# Approximate values from a learned model for materials that may not exist (not simulated directly)

Compound & Symmetry & System & Method & Remark & Result \\
\hline
NaPdH2 & P4/mmm & (110) surface & ML-r2SCAN meta-GGA & - & work function φ 3.08 eV \\
crystalline Ru3Zr on amorphous Al2O3 & - & - & ML-r2SCAN meta-GGA & a learned potential made the glass & work of adhesion Wad for rigid separation 3.02 J/m² \\
Ag3Sb8PtAu6 & R3m & - & ML-r²SCAN+rVV10 & - & predicted electronic band gap 0.00 eV \\
ZrN on top of Si(111), with P segregated at the interface & - & - & ML-r²SCAN with HSE06 band edges & this method failed a lab check & ΦBn 0.38 eV \\
NiAl(110) on TiO2(101) (anatase structure) & - & - & ML-r²SCAN+rVV10 with HSE06 band edges & - & ΦBn 0.10 eV \\
Sm3FeAlS7 & P63 & Al on Fe's site & ML-r²SCAN with HSE06 band edges & further charges may be stable; 4f levels left out & E(+1/0) - E_VBM 1.60 eV \\
BiGaO3(100) (Pcca) with a Cu2ZnSnSe4(100) (I-4) overlayer & - & - & ML-r²SCAN+rVV10 with HSE06 band edges & - & barrier height for holes going from Cu2ZnSnSe4 to BiGaO3 1.85 eV \\
Si2Ag2SnSe2S5 & #2 & (010) slab & ML-r2SCAN meta-GGA & - & surface formation energy 0.19 J/m² \\
V5W3O20 & #1 & (011) slab, from the bulk band edges & ML-r²SCAN+U & - & IP 7.32 eV \\
LaScO3–SrxPb1−xTiO3 (x = 0.5) heterointerface grown on BiGa0.75In0.25O3(001) & - & - & an ML model of a dielectric-dependent hybrid with spin–orbit coupling & this method failed a lab check & barrier height for holes going from LaScO3 to Sr0.5Pb0.5TiO3 -1.00 eV \\
P4/mmm TaRu(101) on R-3m Sb2Te3(0001) & - & - & ML-r²SCAN+rVV10 & this method failed a lab check & work of separation per unit area 1.80 J/m² \\
a-As18Se23S59 (at.%) & - & - & ML-r2SCAN meta-GGA & a learned potential made the glass & static relative permittivity 6.84 \\
Hg2NpO4 & #15 & (30-1) slab, from the bulk band edges & ML-r2SCAN meta-GGA & - & IP 6.35 eV \\
Hf3Si2 on top of AlN(000-1) & - & - & ML-r²SCAN with HSE06 band edges & this method failed a lab check & ΦBn 2.38 eV \\
CoGeRuO6 & #163 & - & ML-HSE06 hybrid DFT & - & predicted electronic band gap 1.57 eV \\
InGaP2 & P-4m2 & Mg on Ga's site & ML-r²SCAN with HSE06 band edges & further charges may be stable & E(0/-1) - E_VBM 0.03 eV \\
Ge3MoN3 & P63/mmc & (10-11) surface & ML-r2SCAN meta-GGA & - & surface formation energy 0.87 J/m² \\
FeAl2GeO5N & #8 & - & ML-HSE06 hybrid DFT & - & formation energy per atom -2.12 eV atom⁻¹ \\
Zr2TiB6 & Pbam & - & ML-r2SCAN meta-GGA & - & resistivity ρ at 300 K 11.7 μΩ cm \\
La6Y6CoSn4Ir & #123 & - & ML-r2SCAN meta-GGA & - & B0 56 GPa \\
largely disordered Ru3La on amorphous HfSiO4 & - & - & ML-r2SCAN meta-GGA & a learned potential made the glass & work of adhesion Wad for rigid separation 2.48 J/m² \\
Si7N & P-43m & neutral N vacancy, N-rich & ML-r2SCAN meta-GGA & - & formation energy 2.49 eV \\
VH2 on top of SiGe(001) & - & - & ML-r2SCAN meta-GGA & - & interfacial energy per unit area (γ_int) 1.22 J/m² \\
Sm(0001) (P63/mmc) contact on MgO(100) (Fm-3m), lattice match 2 & - & - & ML-r²SCAN+rVV10 with HSE06 band edges & this method failed a lab check; 4f levels left out & ΦBn 2.00 eV \\
Ga4GeO8 & #12 & Mg replacing Ga (Mg_{Ga}) & ML-DD-RSH-CAM & further charges may be stable & E(+1/0) - E_VBM 1.22 eV \\
CsMn30Mo12Bi4 & #69 & - & ML-r2SCAN meta-GGA & - & formation energy per atom 0.07 eV atom⁻¹ \\
LiScSeS & P3m1 & (0001) surface, from the bulk band edges & ML-r²SCAN+rVV10 & - & IP 4.19 eV \\
Ca2ZrLaN4 & #10 & - & ML-r2SCAN meta-GGA & - & predicted electronic band gap 0.00 eV \\
Mo20CoV42 & Immm & - & ML-r2SCAN meta-GGA & - & shear modulus G 73 GPa \\
TaCrCo6SiW3 & Pmmm & - & ML-r2SCAN meta-GGA & - & bare plasma frequency ωpl 3.15 eV \\
W2MnFe5B2 & P4/mbm & - & ML-r2SCAN meta-GGA & - & bare plasma frequency ωpl 2.41 eV \\
amorphous Fe62Al38 oxide & - & - & ML-r²SCAN with HSE06's shift & a learned potential made the glass; this method failed a lab check & predicted Tauc gap 3.97 eV \\